Every entry in this file is a machine-learned estimate of what the listed functional would return, not a calculated or measured result. Some random noise has been added.

Surrogate HSE puts the interstitial binding energy (relative to the existing neutral cluster and a distant neutral interstitial, positive if bound) for the carbon interstitial attached to a vacancy whose nearest neighbours include three P in diamond cubic Si at 2.5 eV.
For the interstitial binding energy (relative to the existing neutral cluster and a distant neutral interstitial, positive if bound) for the complex formed when an interstitial zinc atom joins the Se2V complex in Ge (germanium), the surrogate HSE value is 3.3 eV.
For a system consisting of an extra zirconium atom between lattice sites held at a vacancy with two P on neighbouring lattice sites in Si (remark: all defects neutral), the surrogate HSE interstitial-to-cluster binding energy is 2.8 eV.
The pair binding energy for neutral defects (positive = bound) that surrogate HSE assigns to the In$_\text{Ge}$–Zr$_\text{Ge}$ center in diamond-cubic germanium (Fd$\bar{3}$m) is about -0.2 eV.
The surrogate HSE result for the binding energy of the complex (> 0 is attractive) for neutral defects of the (P_Si–Hfᵢ) defect complex in zinc-blende Si₀.₅Ge₀.₅ (an ordered alloy) is 0.5 eV.
Going by surrogate HSE, the binding energy (positive if they attract) (between neutral defects) for Ge on Si's site next to Zr on Si's site in diamond cubic Si (Fd-3m) should be 0.0 eV.
The surrogate HSE functional places the binding energy (positive if they attract) (between neutral defects) for the (Auᵢ + Fᵢ) complex in Ge (germanium) at 1.2 eV.
This section concerns the Se3V cluster in germanium after capturing chlorine at an interstitial site, whose trapping energy (energy released when the neutral cluster binds one more neutral interstitial) in surrogate HSE is about 2.8 eV.
The surrogate HSE binding energy of the complex (positive if bound) for neutral pair from neutral constituents for the Bi_Si-Ag_i associate in diamond cubic Si (Fd-3m, #227) is -0.2 eV.
In surrogate HSE, the binding energy (positive if they attract) (between neutral defects) associated with the Mn–O complex (Mn_Si–O_Si) in zinc-blende Si0.5Ge0.5 (compositionally ordered alloy) is 1.3 eV.
Turning to an interstitial sulfur atom added to the dopant-decorated vacancy GeV in silicon-I (remark: all defects neutral), the surrogate HSE binding energy of the added interstitial amounts to 5.0 eV.
System: the complex formed when chlorine at an interstitial site joins a vacancy decorated with one Sb on adjacent substitutional sites in Ge; functional: surrogate HSE; trap binding energy (last interstitial only, all species neutral, positive if trapped): about 2.4 eV.
With the surrogate HSE functional, the sequential binding energy (energy with which the preformed neutral cluster holds one further neutral interstitial) for diamond-cubic Ge containing the gold interstitial attached to a vacancy whose nearest neighbours include two Mg works out to 3.33 eV.
Within surrogate HSE, the binding energy of the complex for neutral defects (positive if bound) for Au on Si's site next to Pd on Ge's site in zinc-blende SiGe (F-43m, an ordered alloy) comes to 0.86 eV.
Q: What is the surrogate HSE binding energy (neutral pair from neutral constituents, > 0 is attractive) for a complex of copper at an interstitial site and an yttrium substitutional in elemental silicon (Si)? A: 2.1 eV.
Surrogate HSE complex binding energy (positive means attraction) for neutral defects for the Cuᵢ–Znᵢ center in diamond-cubic germanium: 0.4 eV.
